These calculated values have been blurred a little, so none is exact

When Sr at a site normally held by Hf and Ca at a site normally held by Hf side by side in monoclinic HfO2 is calculated with approximate HSE06 (remark: the host may rearrange around Ca_Hf–Sr_Hf(0); the host may rearrange around Ca_Hf(0); the host may rearrange around Sr_Hf(0)), the neutral-state association energy is 0.38 eV. When the As_N-Zn_Ga pair in wurtzite GaN [P63mc] is calculated with approximate HSE06 (remark: As_N–Zn_Ga can rearrange into a lower defect), the complex binding energy, As_N(+1) + Zn_Ga(-1) → As_N–Zn_Ga(0) is 1.3 eV.